Estimates for ideal, clean interfaces

According to estimated r2SCAN+rVV10, Cmcm ZrSi2(001) on I4/mmm In(001) has a work of separation of 1.47 J m⁻². According to estimated r2SCAN+rVV10, Pt₃Sn(111) on MgF₂(100) (rutile type) (remark: this method failed a lab check: a work of adhesion's change between two substrates) has a work of separation of 0.41 J m⁻². According to estimated r2SCAN+rVV10, orthorhombic TiGe₂(010) deposited on hexagonal perovskite Ba₅Nb₄O₁₅(0001) (remark: this method failed a lab check: work of separation) has a work of separation of 0.48 J m⁻². According to estimated r2SCAN+rVV10, tetragonal MoO₂(100) deposited on columbite-type CaNb₂O₆(010) (remark: this method failed a lab check: work of separation) has a work of separation of 0.91 J m⁻². At the estimated r2SCAN+rVV10 level, cubic MgAu(110) deposited on face-centered cubic Pb(111) shows a work of separation of 1.28 J m⁻². At the estimated r2SCAN+rVV10 level, cubic LiZn(111) deposited on TiSi₂(021) [Cmcm] shows a work of separation of 1.83 J m⁻². At the estimated r2SCAN+rVV10 level, P21/c BaO2H2(001) on Pm-3m RbCaF3(100) shows a work of separation of 0.79 J m⁻². At the estimated r2SCAN+rVV10 level, rutile-type IrO₂(100) deposited on hexagonal TaSi₂(101̄1) shows a work of separation of 4.85 J m⁻². According to estimated r2SCAN+rVV10, cubic ZrIr₃(100) deposited on double perovskite Ca₃WO₆(001) (remark: this method failed a lab check: work of separation) has a work of separation of 2.53 J m⁻². At the estimated r2SCAN+rVV10 level, A15 W(111) deposited on pyrochlore Bi₂Ru₂O₇(111) shows a work of separation of 4.34 J m⁻². At the estimated r2SCAN+rVV10 level, Ccce AuSn4(010) on P63/mmc GaSe(0001) (remark: this method failed a lab check: work of separation) shows a work of separation of 0.31 J m⁻². At the estimated r2SCAN+rVV10 level, tetragonal Ni₃P(110) deposited on B32 LiGa(110) shows a work of separation of 2.22 J m⁻². At the estimated r2SCAN+rVV10 level, Cmce Ba2PdF6(100) on I4/m Ba2CaWO6(001) shows a work of separation of 1.35 J m⁻². At the estimated r2SCAN+rVV10 level, hexagonal Ti₂AlC(0001) deposited on tetragonal WSi₂(101) shows a work of separation of 4.36 J m⁻². According to estimated r2SCAN+rVV10, R-3m PdCoO2(0001) on R-3m Bi2Te2Se(0001) (remark: this method failed a lab check: work of separation) has a work of separation of 2.11 J m⁻². According to estimated r2SCAN+rVV10, rhombohedral NdAlO₃(101̄4) deposited on cubic Ar(100) has a work of separation of 0.16 J m⁻². According to estimated r2SCAN+rVV10, β-CdUO₄(010) deposited on rhombohedral InSe(0001) has a work of separation of 0.27 J m⁻². At the estimated r2SCAN+rVV10 level, hexagonal PtSb(101̄1) deposited on cubic K₂PdCl₆(110) (remark: this method failed a lab check: work of separation) shows a work of separation of 0.93 J m⁻². At the estimated r2SCAN+rVV10 level, TiSi₂(111) [Fddd] deposited on face-centered cubic Rh(111) shows a work of separation of 4.42 J m⁻². According to estimated r2SCAN+rVV10, hexagonal Ti₂AlC(0001) deposited on cubic RuSi(110) (remark: this method failed a lab check: work of separation) has a work of separation of 4.52 J m⁻². According to estimated r2SCAN+rVV10, Pm-3m TiRe(111) on Cmc21 Ag5SbS4(110) (remark: this method failed a lab check: work of separation) has a work of separation of 2.99 J m⁻². According to estimated r2SCAN+rVV10, TaN(101̄0) [P6̄2m] deposited on hexagonal perovskite Ba₅Ta₄O₁₅(0001) (remark: this method failed a lab check: work of separation) has a work of separation of 2.53 J m⁻². According to estimated r2SCAN+rVV10, MAX-phase Zr₂InN(0001) deposited on cubic Ni₃Ge(110) has a work of separation of 4.81 J m⁻². According to estimated r2SCAN+rVV10, Fm-3m Ir(110) on C2/m TaSb2(10-1) has a work of separation of 3.39 J m⁻².